Estimated by a model fitted to DFT

| crystal | functional | remark | result |
|---|---|---|---|
| cubic BaMoO3 (100)/tetragonal Mn2Au (110) interface | ML-r²SCAN+rVV10 | - | work of separation (WoS) 2 J/m^2 |
| In(101) on LaOBr(001) (matlockite structure) | ML-r²SCAN+rVV10 | this method failed a lab check: a work of adhesion's change between two substrates | interfacial cleavage energy 0.3 J/m^2 |
| hexagonal Ni3N (0001)/bcc Mo (110) interface | ML-r²SCAN+rVV10 | - | work of separation (WoS) 5.4 J/m^2 |
| hexagonal Ti2GaC (10-10)/cubic AlP (110) interface | ML-r²SCAN+rVV10 | this method failed a lab check: work of separation | work of separation (WoS) 1.1 J/m^2 |
| hexagonal Be (0001)/tetragonal Pt3Ge (112) interface | ML-r²SCAN+rVV10 | - | work of separation (WoS) 3.7 J/m^2 |
| hexagonal NdGa2 (0001)/cubic TiN (100) interface | ML-r²SCAN+rVV10 | - | work of separation (WoS) 1.6 J/m^2 |
| columbite MgNb2O6 (100)/α-CdP2 (110) interface | ML-r²SCAN+rVV10 | - | work of separation (WoS) 1.2 J/m^2 |
| trigonal CaZn2As2 (10-11)/rhombohedral Al2O3 (0001) interface | ML-r²SCAN+rVV10 | - | work of separation (WoS) 1.2 J/m^2 |
| L10 NbIr (101)/monoclinic In6S7 (001) interface | ML-r²SCAN+rVV10 | this method failed a lab check: work of separation | work of separation (WoS) 2.4 J/m^2 |
| Pa-3 CuS2(110) on Pm-3m BaSnO3(110) | ML-r²SCAN+rVV10 | this method failed a lab check: work of separation | work of separation (WoS) 1.4 J/m^2 |
| F-43m YNiBi(110) on P3121 BeF2(10-11) | ML-r²SCAN+rVV10 | - | work of separation (WoS) 1 J/m^2 |
| cubic YPt3 (100)/cubic ScPdSb (100) interface | ML-r²SCAN+rVV10 | this method failed a lab check: work of separation | work of separation (WoS) 3 J/m^2 |